Neural-network predictions for real and hypothetical materials (not simulated directly)

compound, theory, remark, predicted Tauc gap energy ET [eV]
a-Si₂₉.₅Y₆Ca₄.₄O₃₆.₁N₂₄.₁, ML-r2SCAN with HSE06's shift, a learned potential made the glass; this method failed a lab check, 4.9
melt-quenched amorphous HfAlGeZrOx (Hf:Al:Ge:Zr = 50:22:19:9), ML-r2SCAN with HSE06's shift, a learned potential made the glass; this method failed a lab check, 5.4
amorphous Hf62Al22Sc16 oxynitride with 11% N, ML-r2SCAN with HSE06's shift, a learned potential made the glass; this method failed a lab check, 4.4
a-Si₂₂.₄La₉.₆B₃.₆O₆₄.₅, ML-r2SCAN with HSE06's shift, a learned potential made the glass; this method failed a lab check, 6.6
a-Zr₁₆.₃Ti₁₃.₆La₄.₁O₆₆, ML-r2SCAN with HSE06's shift, a learned potential made the glass; this method failed a lab check, 4.4
a-Al₁₅Si₁₂.₄B₁₀.₁O₆₂.₅, ML-r2SCAN with HSE06's shift, a learned potential made the glass; this method failed a lab check, 6.7
amorphous Ge53As19Te25S3, ML-r2SCAN with HSE06's shift, a learned potential made the glass; this method failed a lab check, 0.4
"amorphous arsenic-antimony-tellurium-sulfur (19 at.% As, 36 at.% Sb, 13 at.% Te and 32 at.% S)", ML-r2SCAN with HSE06's shift, a learned potential made the glass; this method failed a lab check, 0.9